Estimates from a network trained on simulations for real and hypothetical materials:

GaAl2P3 (#9), C substituting for P, under the most favorable growth conditions for the defect / ML-r2SCAN with HSE06 band edges (remark: further charges may be stable) / formation energy with the Fermi level at midgap: 1.2 eV
S in Rh at 450 K / ML-r²SCAN / Gibbs free energy of grain boundary segregation: -1.6 eV
Os3V on top of a-ZrO2 / ML-r²SCAN (remark: a learned potential made the glass; this method failed a lab check) / effective workfunction Φ_eff: 4.4 eV
ZrGe/InAs(110) stack / ML-r2SCAN with HSE06 band edges (remark: this method failed a lab check) / E_c − E_F at the interface: -0.5 eV